Neural-network predictions for materials that may not exist:

At the ML-DFT (r2SCAN) level, intermetallic La2Pt3Zn (Fmmm) shows a Drude plasma energy ħΩ_p of 3.40 eV.

At the ML-DFT (r2SCAN) level, BaAu2N2 (I41/amd) shows a static k value of 17.2.

According to ML-r2SCAN+rVV10, monolayer α-In2Se3 (octahedral In down) on Ag(111) has a work of separation without relaxation of 0.87 J/m2.

According to ML-r2SCAN+rVV10, In2O3–Al2O3–GeO2 glass (56.5 mol% In2O3, 17.4 mol% Al2O3, 26.1 mol% GeO2) (remark: a learned potential made the glass) has a mass density (ρ) of 5.89 g/cm3.

At the ML-r2SCAN+U level, the nickel platinum oxide Ni2Pt3O8 (C2/m) (T = 300 K) shows a monoisotopic lattice thermal conductivity of 29.0 W m-1 K-1.

At the ML-r2SCAN+rVV10 with HSE06 band edges level, cubic LaSe(100) on a chalcopyrite CuInTe2(110) substrate (remark: this method failed a lab check) shows a Schottky barrier height for electrons of 0.27 eV.

According to ML-r2SCAN+U and HSE06, Ca7Mg7NiO16Sr (P1) has a static k value of 16.1.

At the ML-r2SCAN+rVV10 with HSE06 band edges level, P3121 GaAsO4(0001) on P-3m1 HfSe2(0001) shows a valence band offset Ev(film) − Ev(substrate) of -2.68 eV.